# Neural-network predictions for real and hypothetical materials

When La2Mg4PSn3 (P-4m2) is calculated with ML-r²SCAN, the real permittivity ε′ at 633 nm is 7.
When Sr6Ho2Ga4O15 (P2/c) is calculated with ML-DD-r2SCANH with spin-orbit coupling (remark: 4f levels left out), the excess of the smallest direct bandgap over the fundamental bandgap at the DD-r2SCANH level is 0.00 eV.
When strontium hydride iodide (SrHI) (No. 129) is calculated with ML-r2SCAN+rVV10 and r2SCAN, the vibrational frequency with the highest IR intensity is 769 cm-1.
When C10 Cd5 Hf9 Zr6 (No. 160) is calculated with ML-r²SCAN, the cohesive energy (E_coh) is 6.6 eV atom⁻¹.
When Nb1 Pd2 Sc1 Sn2 (No. 31) is calculated with ML-r2SCAN shifted to the HSE06 gap, the ideal PCE at 0.5 μm absorber thickness (direct transitions only) is 11 %.
We ran ML-r²SCAN on C16H15N5O (P-1) and found that its birefringence δ is 0.41.
We ran ML-r²SCAN on Mg4 Sb3 (No. 176) and found that its hyperbolic bandwidth is 0.00 eV.
We ran ML-r2SCAN+U on Cu2 H3 O9 P3 Pb1 (No. 3) and found that its max. phononic bandgap width is 1360 cm-1.
We ran ML-r2SCAN, against HSE06's band edges on C incorporated on the O sublattice in Be1 O4 Zn3 (No. 121) and found that its trap depth of the deepest defect level, relative to the nearest band edge is 1.6 eV.
We ran ML-HSE06 on Fe1 S20 Si3 Zn12 (No. 6) and found that its predicted minimum direct band gap is 1.4 eV.
We ran ML-r2SCAN+rVV10 and r2SCAN on Sb3AsO6 (R-3m) and found that its Fröhlich α (electrons) is 2.9.
We ran ML-DD-r2SCANH with spin-orbit coupling on Ba7 Bi2 O13 Zr1 (No. 29) and found that its excess of the smallest direct bandgap over the fundamental bandgap at the DD-r2SCANH level is 0.20 eV.